# ML estimates for real and hypothetical materials (not simulated directly)

an ML model of the study of a defect (r²SCAN, against HSE06's band edges, with one trapped carrier's self-interaction removed) run on yttrium metaphosphate in P21/m, #11, boron on the phosphorus site (B_P) (remark: further charges may be stable) finished: defect formation energy E_f (EF at midgap, most favorable chemical potentials) = 1.03 eV
ML-r²SCAN+rVV10 with HSE06 band edges run on potassium diselenide in P-62m, #189, silicon on the selenium site (Si_Se), at the allowed chemical potentials that minimize its formation energy (remark: further charges may be stable) finished: formation energy with the Fermi level at midgap = 3.93 eV
ML-r²SCAN+rVV10 with HSE06 band edges run on BiScSe3 in P21/m, #11, bismuth interstitial (Bi_i), at the allowed chemical potentials that minimize its formation energy (remark: further charges may be stable) finished: formation energy with the Fermi level at midgap = 0.76 eV
ML-r²SCAN with HSE06 band edges run on YTaSb3TeIr3 in C2, #5, tantalum-site vacancy (V_Ta), at the allowed chemical potentials that minimize its formation energy (remark: further charges may be stable) finished: formation energy with the Fermi level at midgap = 2.36 eV
ML-r²SCAN with HSE06 band edges run on Sr2VN3 in C2/c, Y on V's site, in the growth that favours it most (remark: further charges may be stable) finished: formation energy with the Fermi level at midgap = 2.84 eV
ML-r²SCAN+rVV10 with HSE06 band edges run on chalcopyrite copper aluminum ditelluride, beryllium on the aluminum site (Be_Al), at the allowed chemical potentials that minimize its formation energy (remark: further charges may be stable) finished: formation energy with the Fermi level at midgap = -0.49 eV
ML-r²SCAN with HSE06 band edges run on Na2PSeS2 in C2/m, #12, phosphorus-on-sodium antisite (P_Na), at the allowed chemical potentials that minimize its formation energy (remark: further charges may be stable) finished: formation energy with the Fermi level at midgap = 1.94 eV
ML-r²SCAN with HSE06 band edges run on Ba2Ge in Pnma, #62, manganese on the germanium site (Mn_Ge), at the allowed chemical potentials that minimize its formation energy (remark: further charges may be stable) finished: formation energy with the Fermi level at midgap = 0.61 eV
ML-r²SCAN with HSE06 band edges run on double perovskite Ba2InSbO6, copper on the indium site (Cu_In), at the allowed chemical potentials that minimize its formation energy (remark: further charges may be stable) finished: formation energy with the Fermi level at midgap = 0.84 eV
an ML model of the study of a defect (r²SCAN+rVV10, against HSE06's band edges) run on indium monoselenide in P63/mmc, #194, interstitial chlorine atom (Cl_i) (remark: further charges may be stable) finished: defect formation energy E_f (EF at midgap, most favorable chemical potentials) = 1.20 eV
an ML model of the study of a defect (r²SCAN+rVV10, against HSE06's band edges) run on lead selenide in Fm-3m, #225, interstitial carbon atom (C_i) (remark: further charges may be stable) finished: defect formation energy E_f (EF at midgap, most favorable chemical potentials) = 4.59 eV
ML-r²SCAN with HSE06 band edges run on CaGdCuSe2S in Cmcm, #63, fluorine on the sulfur site (F_S), at the allowed chemical potentials that minimize its formation energy (remark: further charges may be stable) finished: formation energy with the Fermi level at midgap = 1.81 eV